Calculated results with some random noise added

HfO2 in Pca21, nearest-neighbour configuration of an extra H atom between lattice sites and C substituting for O / approximate HSE06 (remark: the host may rearrange around C_O–H_i(+7); C_O–H_i(+7) may not be converged; the host may rearrange around C_O(+6); C_O(+6) may not be converged) / binding energy (positive if they attract) (C_O(+6) + H_i(+1) → C_O–H_i(+7)): -1.36 eV